Hf4Mn3PbF24 (P-1), (010) surface, from the bulk band edges by ML-DFT-HSE06 => VBM depth below vacuum 7.79 eV
Ni2P2O7 (C2/m), (111) surface, from the bulk band edges by ML-DFT-r2SCAN => VBM depth below vacuum 8.16 eV
(110) magnesium indium selenide surface (Fd-3m, no. 227), from the bulk band edges by ML-DFT-HSE06 => VBM depth below vacuum 6.83 eV
(010) Ag2 S2 Se1 Sn1 surface (Cmc2_1, no. 36), from the bulk band edges by ML-DFT-HSE06 => VBM depth below vacuum 6.10 eV
(01-12) Se1 Te2 surface (R3m, no. 160), from the bulk band edges by ML-DFT-HSE06 => VBM depth below vacuum 5.33 eV
(110) magnesium molybdate surface (C2/m, no. 12), from the bulk band edges by ML-DFT-r2SCAN => VBM depth below vacuum 7.29 eV
(10-1) F1 H2 O2 Tm1 surface (P2_1/m, no. 11), from the bulk band edges by ML-DFT-HSE06 (remark: 4f levels left out) => VBM depth below vacuum 7.44 eV
(10-2) Ho1 O8 Rb1 W2 surface (P2_1, no. 4), from the bulk band edges by ML-DFT-r2SCAN (remark: 4f levels left out) => VBM depth below vacuum 7.31 eV
MoGeF6 (R-3), (10-11) surface, from the bulk band edges by ML-DFT-HSE06 => VBM depth below vacuum 7.27 eV
(14-1) Ge4 Hf1 Ir4 O18 Pt1 surface (P-1, no. 2), from the bulk band edges by ML-DFT-r2SCAN => VBM depth below vacuum 5.73 eV
(100) Bi4 O13 Si3 Sr1 surface (P1, no. 1), from the bulk band edges by ML-DFT-r2SCAN => VBM depth below vacuum 6.67 eV
(101) Ca1 F1 Sb1 Zn1 surface (P4/nmm, no. 129), from the bulk band edges by ML-DFT-r2SCAN => VBM depth below vacuum 3.55 eV
(11-22) Ag1 Cl8 Ga2 Rb1 surface (P-3, no. 147), from the bulk band edges by ML-DFT-HSE06 => VBM depth below vacuum 8.00 eV
(101) O5 Sb1 Ta1 surface (P2_1/m, no. 11), from the bulk band edges by ML-DFT-HSE06 => VBM depth below vacuum 8.78 eV
NbW3(PO4)6 (P1), (101) surface, from the bulk band edges by ML-DFT-HSE06 => VBM depth below vacuum 7.02 eV
(10-1) copper fluorosilicate surface (P-1, no. 2), from the bulk band edges by ML-DFT-r2SCAN => VBM depth below vacuum 8.43 eV